Estimates, from a fitted model

For each compound: ML-estimated formation enthalpy [eV/atom]; ML-estimated elastic modulus E [GPa]
Na2PdO2, -1.30 85
Nb2O3 (niobium sesquioxide), -2.56 230
SiSe2O4, -1.57 75
Gd2Ge4Te7, -0.67 56
NbAl1.2Cu0.8, -0.40 225
Cu2WO5, -1.50 100
CoCl3 (cobalt trichloride), -0.87 35.1
Cs2KLaCl6 (space group Fm-3m), -2.47 20.8
Gd3In6As4P5, -0.74 77
Fe3Bi, 0.15 114
MgBi, -0.27 40.3
TbEu4PSe2O8, -3.10 122
Zr0.276Hf0.644Se, -1.38 177
RuGeO3 (space group R-3, #148), -1.38 215
TeS3, 0.00 25.5
NdBrO4 (space group Pcca, #54), -1.55 73